Surrogate-model predictions

cubic Xe(100)/tetragonal AlInAs2(112) [zincblende (110)] stack by ML-predicted r2SCAN+rVV10 -> ideal work of separation (W_sep) 0.18 J m-2
orthorhombic CuTe(001)/orthorhombic FeAl6(111) stack by ML-predicted r2SCAN+rVV10 -> ideal work of separation (W_sep) 0.47 J m-2
hexagonal Tm(0001)/cubic Li2Se(111) stack by ML-predicted r2SCAN+rVV10 (remark: this method failed a lab check: work of separation) -> ideal work of separation (W_sep) 0.8 J m-2
hexagonal Co(0001)/tetragonal K2UO4(001) stack by ML-predicted r2SCAN+rVV10 (remark: this method failed a lab check: work of separation) -> ideal work of separation (W_sep) 0.44 J m-2
loellingite FeAs2(010)/cubic Si(110) stack by ML-predicted r2SCAN+rVV10 -> ideal work of separation (W_sep) 2.44 J m-2
cubic Co2MnSi(211)/orthorhombic ZrSi(010) stack by ML-predicted r2SCAN+rVV10 -> ideal work of separation (W_sep) 3.37 J m-2
Pm-3m TbMg(111) on P63/mmc InSe(0001) by ML-predicted r2SCAN+rVV10 (remark: this method failed a lab check: work of separation) -> ideal work of separation (W_sep) 2.08 J m-2
tetragonal TiH2(101)/orthorhombic Ni3B(001) stack by ML-predicted r2SCAN+rVV10 -> ideal work of separation (W_sep) 3.5 J m-2
Pbam Ca2SnO4(010) on R-3m Al4C3(0001) by ML-predicted r2SCAN+rVV10 -> ideal work of separation (W_sep) 1.99 J m-2
β-YF3-type YF3(010)–Ag(001) interface by ML-predicted r2SCAN+rVV10 (remark: this method failed a lab check: a work of adhesion's change between two substrates) -> separation work 0.4 J m-2
monoclinic MoO2(010)/tetragonal TaO2(101) stack by ML-predicted r2SCAN+rVV10 -> ideal work of separation (W_sep) 2.01 J m-2
cubic RuAl(110)/orthorhombic FeSe2(010) stack by ML-predicted r2SCAN+rVV10 (remark: this method failed a lab check: work of separation) -> ideal work of separation (W_sep) 2.06 J m-2
cubic CoGa(110)/trigonal Li2CeP2(0001) stack by ML-predicted r2SCAN+rVV10 (remark: this method failed a lab check: work of separation) -> ideal work of separation (W_sep) 1.08 J m-2
CsCl-type VTc(111)/tetragonal CrO2(101) stack by ML-predicted r2SCAN+rVV10 -> ideal work of separation (W_sep) 3.55 J m-2
P42/mnm IrO2(100) on I41/amd HfSiO4(101) by ML-predicted r2SCAN+rVV10 (remark: this method failed a lab check: work of separation) -> ideal work of separation (W_sep) 1.9 J m-2
cubic HfC(100)/cubic ScPtSb(110) stack by ML-predicted r2SCAN+rVV10 (remark: this method failed a lab check: work of separation) -> ideal work of separation (W_sep) 1.55 J m-2